ML-PBEsol predicts that NaSrHf7O16 (space group P1) has a magnetization M of 0.010 μB per atom.
ML-r²SCAN gives Pd₂Ge (space group I4/mmm, no. 139) a magnetization M of 0.000 μB per atom.